Machine-learning estimates, not calculations

α-Al2O3 (space group R-3c), Ta substituting for Al paired with C at an interstitial site at nearest-neighbour distance by ML-HSE06 (remark: shallow levels aren't counted) -> thermodynamic charge transition level (-2/-3) from the valence band 7.87 eV
monoclinic ZrO2, Al_Zr-Re_Zr pair by ML-predicted HSE06 (remark: shallow levels aren't counted) -> ε(0/-1) − E_V 3.92 eV
hafnon, HfSiO4, substitutional La on the Hf site in the first coordination shell of the N_i defect by ML-estimated HSE06 (remark: shallow levels aren't counted) -> (-2/-3) level measured from the valence band maximum 5.37 eV
3C-SiC, single Ge atom replacing C next to C occupying one Si site by ML-HSE06 (remark: shallow levels aren't counted) -> ε(+1/0) above the valence band maximum 0.64 eV